Calculated results with some random noise added

We ran approximate r2SCAN on the Sn_Zn–V_Zn complex [0] in ZnSe (zinc-blende) and found that its migration barrier (in all three dimensions) is 1.26 eV. We ran approximate HSE06 on a carbon atom occupying an oxygen site next to carbon substituting for silicon in low quartz (SiO2) and found that its transition level below conduction band (+1/0) is 4.29 eV. We ran approximate HSE06 on the F_O-Sc_Hf complex in Hf0.5Zr0.5O2 in hafnia's polar orthorhombic form, with Hf and Zr in alternate (001) planes and found that its complex binding energy, F_O(0) + Sc_Hf(-1) → F_O–Sc_Hf(-1) is 0.22 eV. When Mg on Hf's site next to interstitial H in monoclinic HfO2 is calculated with approximate HSE06, the binding energy for all-neutral constituents is 4.39 eV. When a complex of Mg on the Al sublattice and Mg at a site normally held by Al at nearest-neighbour separation in α-Al2O3 is calculated with approximate HSE06, the +1/0 thermodynamic level (from VBM) is 0.3 eV. When Ti interstitial in charge state +2 in 4H-SiC (unpaired electrons: 2) is calculated with approximate r2SCAN, the migration barrier (within the (0 0 1) plane) is 2.84 eV. When arsenic replacing a germanium atom paired with a hydrogen interstitial in diamond-cubic Ge (space group Fd-3m) is calculated with approximate HSE06, the charge-neutral pair binding energy is 1.22 eV. We ran approximate HSE06 on C on Si's site next to interstitial C in silicon and found that its location of ε(0/-1) above the valence band edge is 0.62 eV.